Properties predicted by machine learning for possibly hypothetical materials (not simulated directly)

| compound | symmetry | case | method | remark | result |
|---|---|---|---|---|---|
| Mg3RhSc | Cmcm | (113) surface | ML-r²SCAN | - | work function φ 3.65 eV |
| CuAu(101) bonded to HfO2(210) (polar orthorhombic hafnia type) | - | - | ML-r2SCAN+rVV10 | this method failed a lab check | work of separation W_sep 1.07 J/m² |
| Al2O6V3 | Fddd | - | ML-HSE06, on the structure from r2SCAN+U+rVV10 | - | ion-clamped dielectric constant 4.30 |
| tetragonal ZrH2(112)/stannite-type Cu2CdSnTe4(001) | - | - | ML-r2SCAN+rVV10 with HSE06 band edges | this method failed a lab check | Schottky barrier to the conduction band 0.18 eV |
| a-SiO2/a-HfO2 heterostructure with a ternary oxide interlayer of 50 cation% Dy and 50 cation% Ra at a cation sheet density of 3.6×10¹⁴ cm⁻² | - | - | ML-r²SCAN | a learned potential made the glass; this method failed a lab check; the HfO2 is largely crystalline | change in threshold voltage -0.767 V |
| W3CrNi4B4 | Pmn21 | (110) surface | ML-RPBE | - | DFT-RPBE adsorption energy E_ads of S -2.37 eV |
| tetragonal ThOS(001)/trigonal Si3N4(10-10) | - | - | ML-r2SCAN+rVV10 with HSE06 band edges | - | valence-band offset (film minus the substrate) -0.32 eV |
| Ag3RbSc2Te5 | Cmcm | - | ML-r²SCAN | - | predicted electronic band gap 0.86 eV |